Estimated by a model fitted to DFT

Within surrogate HSE06, a complex of Ca on the Zr site and interstitial Na in HfZrO4 in Pc (an ordered alloy) is found to have a stabilization energy of the pair in Ca_Zr(0) + Na_i(+1) → Ca_Zr–Na_i(+1) of 0.31 eV.

Within ML-estimated HSE06, a complex of the Mg_Cu substitutional defect and Sn at a site normally held by Cu at nearest-neighbour separation in Cu2O in Pn-3m is found to have a binding energy associated with Mg_Cu(0) + Sn_Cu(0) → Mg_Cu–Sn_Cu(0) of 0.73 eV.

Substitutional vanadium neighboring N at an interstitial site in diamond (carbon) was studied in ML-estimated HSE06, where its binding energy E_b (vanadium_C (q = -1) + N_i (q = -1) ⇌ (vanadium_C–N_i) (q = -2), energy released on pairing) equals 1.05 eV.

Within ML-predicted HSE06, a complex of Ga in place of one Si atom and Ti at a Hf site in HfSiO4 in I41/amd is found to have a E_B (neutral) of 0.33 eV.

Within ML-estimated HSE06, Cl on As's site next to Si on B's site in zinc-blende BAs is found to have a binding energy for Cl_As(0) + Si_B(+1) → Cl_As–Si_B(+1) of 0.69 eV.

Within ML-HSE06, the first-neighbour pair formed by a single Nb atom replacing Ga and the Ga interstitial in beta-Ga2O3 in C2/m is found to have a binding energy (positive if they attract) (Nb_Ga(0) + Ga_i(+1) → Nb_Ga–Ga_i(+1)) of 0.68 eV.

Within surrogate HSE06, substitutional tantalum on the hafnium sublattice paired with an extra, interstitial copper atom in polar orthorhombic HfO2 is found to have a binding energy (attraction positive) for Ta_Hf(-3) + Cu_i(-1) → Ta_Hf–Cu_i(-4) of 0.78 eV.

The C_O-Fe_Al pair in theta-Al2O3 was studied in surrogate HSE06, where its binding energy of the complex formed via C_O(+3) + Fe_Al(0) → C_O–Fe_Al(+3) equals 1.9 eV.

A complex of strontium substituting for gallium and yttrium replacing a gallium atom in zinc-blende GaP was studied in surrogate HSE06, where its binding energy (Fermi level at mid-gap) equals -0.04 eV.

Be on Zn's site next to Sc on Zn's site in zinc-blende ZnS in F-43m was studied in ML-HSE06, where its charge-conserving binding energy for Be_Zn(0) + Sc_Zn(0) → Be_Zn–Sc_Zn(0) equals 0.19 eV.

A complex of a single Zn atom replacing W and Re substituting for W at nearest-neighbour separation in 2H-WSe2 was studied in ML-HSE06, where its binding energy of the pair in charge state 0 equals 0.64 eV.

The 1NN complex of a single As atom replacing Ga with W at a site normally held by Ga in wurtzite GaN was studied in surrogate HSE06, where its binding energy associated with As_Ga(+2) + W_Ga(+3) → As_Ga–W_Ga(+5) equals -2.46 eV.

An As_O substitution next to a Li_i interstitial in monoclinic ZrO2 in P21/c was studied in ML-HSE06, where its charge-conserving binding energy for As_O(+7) + Li_i(+1) → As_O–Li_i(+8) equals -0.63 eV.

Within ML-estimated HSE06, a complex of gallium replacing an arsenic atom and scandium at a gallium site in zinc-blende GaAs is found to have a binding energy (positive if they attract) (Ga_As(-2) + Sc_Ga(0) → Ga_As–Sc_Ga(-2)) of 0 eV.

Within ML-HSE06, a Li interstitial beside Zn replacing an In atom in c-In2O3 is found to have a binding energy with the Fermi level at the conduction band's bottom of 0.78 eV.

Within surrogate HSE06, Y on Ga's site next to a vacancy of O in crystalline InGaZnO4, with Ga and Zn ordered in rows is found to have an energy gain upon Y_Ga(0) + v_O(+2) → Y_Ga–v_O(+2) of 0.17 eV.

Within ML-HSE06, one Co atom in an interstitial position directly beside an empty O lattice site in anatase TiO2 is found to have a stabilization energy of the pair in v_O(+2) + Co_i(+3) → v_O–Co_i(+5) of -0.33 eV.

Within ML-estimated HSE06, P at a site normally held by In paired with a vacancy left by a missing In atom at nearest-neighbour distance in In0.5Ga0.5As, with In and Ga in alternate (001) planes (the real alloy is mostly random) is found to have a binding energy (positive if they attract) (Fermi level at the conduction band's bottom) of 1.26 eV.

Within ML-HSE06, a complex of Ag replacing a Mg atom and substitutional Ga on the O sublattice in MgO in Fm-3m is found to have a binding energy (Fermi level at the valence band's top) of 0.1 eV.

Within estimated HSE06, a V_O vacancy beside Sn replacing an Al atom in rhombohedral LaAlO3 is found to have a binding energy of the pair in charge state +3 of -0.29 eV.

Al on Zn's site next to Si on Zn's site in ZnTe in F-43m was studied in surrogate HSE06, where its binding energy, neutral complex from neutral partners equals 0.51 eV.

Within surrogate HSE06, the Mg_Zn-P_O pair in wurtzite ZnO is found to have a binding energy (positive if they attract) (Fermi level at the valence band's top) of 0.06 eV.

Within estimated HSE06, Si on the Al site next to a Ni atom at an interstitial site in 2H-AlN is found to have a neutral binding energy of 1.05 eV.

Ge on Be's site next to Li on Be's site in bromellite (BeO) was studied in surrogate HSE06, where its neutral complex dissociation energy equals 4.49 eV.